ML-r²SCAN with HSE06 band edges gives the interface between Zr and O-terminated diamond(111) (remark: this method failed a lab check) an n-type Schottky barrier of 3.9 eV.

ML-r²SCAN with HSE06 band edges predicts that the interface between RuO$_2$ and N-terminated diamond(111) (remark: this method failed a lab check) has an n-type Schottky barrier of 2.8 eV.

ML-r²SCAN with HSE06 band edges gives AuZn on Si(001) (remark: this method failed a lab check) an n-type Schottky barrier of 0.7 eV.

ML-r²SCAN with HSE06 band edges predicts that the interface between HfRh$_3$ and diamond(100) (remark: this method failed a lab check) has an n-type Schottky barrier of 4.3 eV.

ML-r²SCAN with HSE06 band edges predicts that Ni2P on AlN(000-1) (remark: this method failed a lab check) has an n-type Schottky barrier of 2.4 eV.

ML-r²SCAN with HSE06 band edges predicts that the interface between Co$_2$Si and H-terminated diamond(111) (remark: this method failed a lab check) has an n-type Schottky barrier of 4.8 eV.

ML-r²SCAN with HSE06 band edges gives the interface between ScZn and AlP(001) (remark: this method failed a lab check) an n-type Schottky barrier of 0.3 eV.

ML-r²SCAN with HSE06 band edges predicts that the interface between ScCu and O-terminated diamond(100) (remark: this method failed a lab check) has an n-type Schottky barrier of 3.5 eV.